## Pb3Sn7O20 in Cmmm, neutral O vacancy, O-rich
ML-DFT-LDA results
E_f: 2.2 eV

## SnAgZn2 in P1
ML-r²SCAN results
formation enthalpy: 0.1 eV/atom